LaSn3S6 (P21/m), Va_La^0, La-rich limit / ML-r²SCAN+rVV10 / formation energy 6.65 eV